# Estimates from a network trained on simulations for possibly hypothetical materials (not simulated directly)

ML-HSE06 + spin-orbit coupling run on Al0.4375Ga0.5625As0.5625P0.4375/In0.0625Al0.9375As on GaAs(001) finished: predicted bandgap of the second layer = 1.9 eV